Machine-learning estimates

formula	functional	γ_int [J m-2]
Bi on GaAs(001)	ML-r²SCAN	0.64
HfIr3 on InAlAs2(001)	ML-r²SCAN	0.80
Si(100) with a PtBi₂ overlayer	ML-r²SCAN	0.48
AlGaN₂(0001) with a LaSi overlayer	ML-r²SCAN	0.65
Ge(111) with an YCu₂ overlayer	ML-r²SCAN	-0.75
VSn2 on GaP(001)	ML-r²SCAN	0.84
Si(110) with a Ni₂B overlayer, with segregated Sc	ML-r²SCAN	-0.07
Si(111) with a Nb₄N₅ overlayer	ML-r²SCAN	1.36